Estimated by a model fitted to DFT

ML-estimated HSE06 gives a nearest-neighbor pair of a Si atom occupying an O site and Re replacing a Hf atom in monoclinic HfO2 (remark: shallow levels aren't counted) a ε(+5/+3) above the valence band maximum of 2.17 eV. ML-HSE06 gives a vanadium interstitial defect paired with a vanadium interstitial defect in Si-I (remark: shallow levels aren't counted) a charge-state transition level (+/0) referenced to the VBM of 0.73 eV. surrogate HSE06 gives one Na atom in place of a host Si atom immediately neighbouring the F_O substitutional defect in alpha-quartz SiO2 (remark: shallow levels aren't counted) a ε(+1/0) referenced to the valence band edge of 1.13 eV. ML-estimated HSE06 predicts that Ca substituting for Si and one As atom in place of a host Si atom on neighbouring sites in 4H-SiC (remark: shallow levels aren't counted) has a transition level above valence band (0/-1) of 1.07 eV. ML-predicted HSE06 predicts that Fe on La's site next to In on La's site in hexagonal La2O3 (remark: shallow levels aren't counted) has a thermodynamic charge transition level (+2/+1) from the valence band of 0.47 eV. ML-estimated HSE06 predicts that a nearest-neighbor pair of W replacing a Si atom and a B_Si substitution in SiGe, ordered as zinc blende (the real alloy is random) (remark: shallow levels aren't counted) has a +1/0 level relative to the VBM of 0.5 eV. estimated HSE06 predicts that substitutional S on the O site immediately neighbouring Cl on the O sublattice in rhombohedral LaAlO3 (remark: shallow levels aren't counted) has an energy of the +5/+3 transition above the valence band top of 0.96 eV. ML-predicted HSE06 gives the B_Sn-S_O complex in romarchite (SnO) (remark: shallow levels aren't counted) a +1/0 charge-state transition energy above the VBM of 0.4 eV.